Estimates for ideal, clean interfaces

CoAl(110) on C(001) (diamond structure) / ML-r2SCAN+rVV10 (remark: this method failed its lab check) / work of separation: 3.11 J/m²